# Values estimated by a neural network for real and hypothetical materials (not simulated directly)

ML-r²SCAN with HSE06 band edges predicts that the PtSn$_2$/CdZnTe$_2$(001) interface (remark: this method failed a lab check) has an n-type barrier height of 0.7 eV.
ML-DFT-r2SCAN predicts that Zr6V4Sb5Te5 in P3m1 has a bare plasma frequency ω$_{pl}$ of 1.6 eV.
ML-r²SCAN+rVV10 gives CaMgGa$_2$Hg$_5$GeS$_{12}$ in P2$_1$/c an estimated E$_{gap}$ of 1.7 eV.
ML-r²SCAN+rVV10 gives Cs$_2$LiSrCl$_5$ in Cmc2$_1$ an effective mass of a hole (m*$_h$) of 7 m_e.
ML-r²SCAN with hybrid band edges predicts that amorphous Lu0.7Al0.3O0.91N0.39 on monolayer WSe2 (remark: a learned potential made the glass; this method failed a lab check) has a conduction band discontinuity (Lu$_{0.7}$Al$_{0.3}$O$_{0.91}$N$_{0.39}$ relative to WSe$_2$) of 2.1 eV.
ML-r²SCAN on a learned potential's paths predicts that Sr diffusion via vacancies in SrAg$_3$V in P4/nmm (path: the easiest) has a migration energy barrier of 0.8 eV.
ML-DFT-r2SCAN gives the amorphous SiO$_2$/HfO$_2$ interface modified by an oxide layer of 75 at.% Sr and 25 at.% W on a cation basis (remark: a learned potential made the glass; this method failed a lab check; the HfO2 is largely crystalline) a V$_{th}$ shift of -0.91 V.
ML-DFT-r2SCAN gives RhCu in R-3m a bulk resistivity at room temperature of 7 micro-ohm cm.
ML-r²SCAN with HSE06's shift gives melt-quenched amorphous indium-arsenic-antimony-selenium (7 at.% In, 26 at.% As, 12 at.% Sb and 55 at.% Se) (remark: a learned potential made the glass; this method failed a lab check) an estimated E$_{Tauc}$ of 1.4 eV.
ML-DFT-r2SCAN gives V$_2$Fe$_3$Ga$_3$ in Immm a bare plasma frequency ω$_{pl}$ of 2.6 eV.
ML-DFT-r2SCAN gives BaSr$_2$Tl$_3$Hg$_3$ in C2/m a bulk resistivity at room temperature of 80 micro-ohm cm.
ML-DFT-r2SCAN predicts that Sr$_2$CaUO$_6$ in P$\bar{1}$ (remark: without LO-TO splitting) has an ω$_{max}$(Γ) of 720 cm-1.
ML-DFT-r2SCAN predicts that Sc$_4$ZnSn$_3$ in Pmm2 has a bare plasma frequency ω$_{pl}$ of 3.1 eV.
ML-DFT-HSE06 predicts that NbCeO$_4$ in P2$_1$/c has an estimated E$_{gap}$ of 2.4 eV.
ML-DFT-r2SCAN predicts that MgCo$_2$C$_2$ in P$\bar{6}$ has an E$_f$ of 0.2 eV per atom.
ML-DFT-r2SCAN predicts that the Nb$_2$P$_3$(112) surface in P4$_2$/nmc has an E$_{vac}$ − E$_F$ of 4.6 eV.
ML-DFT-r2SCAN gives the (010) face of C$_4$H$_4$BaO$_6$ (barium tartrate) in P2$_1$/c (from the bulk band edges) an IP of 6.4 eV.
ML-r²SCAN with HSE06's shift predicts that amorphous Ge53Cu25La16Ta6 oxide (remark: a learned potential made the glass; this method failed a lab check) has an estimated E$_{Tauc}$ of 4.3 eV.
ML-DFT-HSE06 gives Co3RuSe3S4 in P21/c an estimated E$_{gap}$ of 0.0 eV.
ML-r²SCAN with HSE06 band edges predicts that the Bi$_{F}$ defect in CsRbBiF$_6$ in P$\bar{3}$1c (remark: further charges may be stable) has a charge-state transition level (-/0) referenced to the VBM of 2.3 eV.
ML-DFT-HSE06 gives CsMgF$_3$ (caesium magnesium fluoride) in Cmcm an estimated E$_{gap}$ of 8.6 eV.
ML-r²SCAN+rVV10 with HSE06 band edges gives monolayer germanium monosulfide/1T-TaSe$_2$ (remark: this method failed a lab check) an n-type barrier height of 1.8 eV.
ML-r²SCAN+rVV10 with HSE06 band edges predicts that monolayer gallium(II) sulfide/niobium(110) (remark: this method failed a lab check) has an n-type barrier height of 1.5 eV.
ML-r²SCAN+rVV10 predicts that melt-quenched amorphous tin-tellurium-sulfur (6 at.% Sn, 41 at.% Te and 53 at.% S) (remark: a learned potential made the glass) has a Young's modulus (Y) of 17 GPa.
ML-DFT-r2SCAN predicts that largely disordered CaOs on amorphous ZrO2 (remark: a learned potential made the glass) has an unrelaxed W$_{ad}$ of 4.1 J m⁻².
ML-DFT-r2SCAN gives the AgIn$_3$P$_2$Te$_2$(110) surface in C2 an IP of 5.3 eV.
ML-DFT-r2SCAN predicts that the BMo$_4$Si$_3$(112) surface in I4/mcm has a surface energy γ of 2.4 J m⁻².
ML-DFT-r2SCAN gives the Y$_{15}$InO$_{16}$Se$_8$(40$\bar{3}$) surface in Cm a surface energy γ of 0.8 J m⁻².
ML-DFT-HSE06 gives Ti$_2$Al$_3$Cu$_5$Tc$_2$Rh$_2$ in I4/mmm an estimated E$_{gap}$ of 0.0 eV.
ML-DFT-r2SCAN predicts that a single Zn ↔ Ag site swap in Ag$_2$Zn in P$\bar{6}$2c (charge: 0) has a defect formation energy E$_{form}$ of a closely spaced antisite pair of 0.2 eV.
ML-r²SCAN+rVV10 with HSE06 band edges gives a hexagonal titanium diboride (10$\bar{1}$1)/defect chalcopyrite zinc aluminum selenide (100) stack (remark: this method failed a lab check) an n-type barrier height of 1.7 eV.
ML-r²SCAN with HSE06's shift gives melt-quenched amorphous Ta$_{20.6}$Zr$_{7.3}$Y$_{2.4}$O$_{69.7}$ (remark: a learned potential made the glass; this method failed a lab check) an estimated E$_{Tauc}$ of 4.7 eV.